compound  space group  case  theory  remark  result
amorphous In86P14 oxynitride with 27% N  -  -  ML-r²SCAN+rVV10  a learned potential made the glass  mass density ρ<sub>m</sub> 6.37 g/cm3
orthorhombic ScMn<sub>6</sub>In<sub>7</sub>Co<sub>2</sub>Si<sub>2</sub>Ag<sub>4</sub>  Pmm2, orthorhombic  -  ML-DFT-r2SCAN  -  E<sub>form</sub> -0.13 eV atom⁻¹
a-Si<sub>0.13</sub>Sb<sub>0.36</sub>Te<sub>0.22</sub>Se<sub>0.29</sub>  -  -  ML-r²SCAN+D3  a learned potential made the glass  per-atom formation energy -0.11 eV atom⁻¹
orthorhombic Tl<sub>2</sub>SrBr<sub>4</sub>  Cmmm, orthorhombic  -  ML-r²SCAN+rVV10  -  CBM effective mass 0.47 m0
a-Te<sub>0.68</sub>Ta<sub>0.32</sub>O<sub>2.16</sub>  -  -  an ML model of a learned potential  -  ρ<sub>mass</sub> 5.26 g/cm3
V on Ga2AsP(110)  -  -  ML-DFT-r2SCAN  -  energy per unit interface area 0.15 J/m^2
rhombohedral Ba<sub>3</sub>SmRhO<sub>6</sub>  R-3c, rhombohedral  -  ML-r²SCAN and HSE06  -  static relative permittivity 14.9
tetragonal LiTl<sub>4</sub>F<sub>5</sub>  I4/m, tetragonal  -  ML-r²SCAN+rVV10  -  predicted energy gap 2.72 eV
monoclinic tungsten trioxide-structured WO<sub>3</sub>(−101) covered by Al(111)  -  -  ML-r²SCAN+rVV10  this method failed a lab check  interface separation energy 1.14 J/m^2
HfNi2Si2 on AlN(000-1)  -  -  ML-DFT-r2SCAN  -  energy per unit interface area 1.98 J/m^2
Mg3N2  Ia-3  S on N's site  ML-DFT-HSE06  further charges may be stable  ε(+/0) − E<sub>v</sub> 2.73 eV
AuRu/ZrO<sub>2</sub> interface  -  -  ML-DFT-r2SCAN  a learned potential made the glass  unrelaxed work of separation 0.64 J/m^2
monolayer BiOI on graphite  -  -  ML-r²SCAN+rVV10  -  unrelaxed work of separation W<sub>sep</sub> 0.26 J/m^2
a-Ge<sub>0.27</sub>As<sub>0.48</sub>Se<sub>0.25</sub>  -  -  ML-r²SCAN+rVV10  a learned potential made the glass  modulus of elasticity 31.5 GPa
monoclinic MgSe<sub>4</sub>  P2<sub>1</sub>/c, monoclinic  -  ML-r²SCAN+rVV10  -  κ<sub>L</sub> (avg., isotopically pure, 300 K, r2SCAN-BTE) 1.77 W m-1 K-1
triclinic ScMoAsO<sub>6</sub>  P1, triclinic  -  ML-r²SCAN+U  -  hole mass 4.8 m0
orthorhombic HfIr<sub>4</sub>Si<sub>2</sub>(001) surface  Pmm2, orthorhombic  -  ML-DFT-r2SCAN  -  WF 4.86 eV
As<sub>2</sub>Se<sub>3</sub>(010)/trigonal SiO<sub>2</sub>(10-10) interface  -  -  ML-r²SCAN+rVV10 with HSE06 band edges  -  VBO (As<sub>2</sub>Se<sub>3</sub> − SiO<sub>2</sub>) 3.51 eV
trigonal Li<sub>3</sub>MgB<sub>6</sub>C<sub>6</sub>  P312, trigonal  -  ML-DFT-r2SCAN  -  E<sub>form</sub> -0.22 eV atom⁻¹
trigonal strontium nitride  P-3m1, trigonal  -  ML-TASK  -  predicted energy gap 1.70 eV
rhombohedral Na<sub>2</sub>LiTaTe<sub>4</sub>(11-20) surface  R-3c, rhombohedral  -  ML-r²SCAN+rVV10  -  VBM depth below vacuum 4.53 eV
tetragonal VAl<sub>5</sub>(001) surface  P4/nmm, tetragonal  -  ML-r²SCAN+rVV10  -  WF 4.25 eV
a-Hf<sub>0.56</sub>La<sub>0.21</sub>Nb<sub>0.14</sub>Al<sub>0.09</sub>O<sub>1.92</sub>  -  -  ML-r²SCAN+rVV10  a learned potential made the glass  mass density ρ<sub>m</sub> 7.55 g/cm3
orthorhombic calcium orthostannate  Pnma, orthorhombic  at 300 K  ML-DFT-r2SCAN  -  lattice thermal conductivity κ<sub>l</sub> in the absence of isotopic disorder 6.7 W m-1 K-1